Estimated by a model fitted to DFT

{"compound": "diamond (C)", "system": "Sc_C-Si_C complex", "method": "ML-HSE06", "binding energy (Fermi level at the conduction band's bottom) [eV]": -2.26}